# Surrogate-model predictions for possibly hypothetical materials

At the ML-r2SCAN with hybrid band edges level, the a-Mg0.6Al0.4O1.2/InP insulator-semiconductor interface (remark: a learned potential made the glass; this method failed a lab check) shows a conduction band discontinuity (insulator relative to the semiconductor) of 2.4 eV.
According to ML-r2SCAN with hybrid band edges, the a-Ga0.6Hf0.4O1.7/In2AsP insulator-semiconductor interface (remark: a learned potential made the glass; this method failed a lab check) has a conduction band discontinuity (insulator relative to the semiconductor) of 1.9 eV.